Properties predicted by machine learning for possibly hypothetical materials:

## Na₄CdSi₂S₄O₄ (P4̄2m)
ML-r2SCAN+U and HSE06 results
electronic part of the polarisability (αel): 26.2 Å³ per formula unit

## NaBH4 (Ama2)
ML-r2SCAN results
estimated hydrostatic deformation potential of the gap (dE_g/dlnV): 1.18 eV

## Li₆Zn₃(BO₃)₄ (P1̄)
ML-r2SCAN results
estimated direct-gap volume deformation potential aV: -3.90 eV

## Ac2ScMn3SnMoO14 (P21/m)
ML-r2SCAN+U results
electron effective mass for density of states calculations: 3.7 m₀

## FrCs₃Re₄O₈F₁₆ (P3̄m1)
ML-r2SCAN + spin-orbit coupling results
r²SCAN bandgap including SOC: 3.67 eV

## Sc₆Pd₅Al (Cmmm)
ML-r2SCAN results
ωp,min: 4.09 eV

## ordered Mg₀.₅Hg₀.₅In (P4/mmm)
ML-r2SCAN+rVV10 results
net magnetic moment μ: 0.000 μB/atom

## Co₂MoC₂ (P4/mbm)
ML-r2SCAN results
absorptive part of the interband relative permittivity at 3 eV: 18.7

## AlIn₃Sn₄AsP₃S₁₆ (P2₁)
ML-r2SCAN+rVV10 and r2SCAN results
magnitude of the hydrostatic piezoelectric coefficient dh: 9.86 pC/N

## Al2MnMgO6 (P21/c)
ML-r2SCAN+U and HSE06 results
optical refractive index: 2.02

## CaLaCr₄ (Immm)
ML-r2SCAN results
bulk modulus of elasticity: 47 GPa

## Li₄AlNbO₆ (Aem2)
ML-r2SCAN shifted to the HSE06 gap results
direct optical absorption onset E_onset at 10 μm⁻¹: 5.59 eV

## Zr₃CaIr₂Al₃ (P6̄2m)
ML-r2SCAN results
elastic stiffness constant C12: 78 GPa

## Sr₂Pt₆ZnSn (R3m)
ML-r2SCAN results
reflectance at a wavelength of 550 nm: 55.1 %

## Y₃GaO₆ (Cmc2₁)
ML-r2SCAN results
highest thickness-shear piezoelectric coupling K²: 1.3 %

## LiUCr₄S₈ (F4̄3m)
ML-r2SCAN results
reflectance at a wavelength of 550 nm: 29.3 %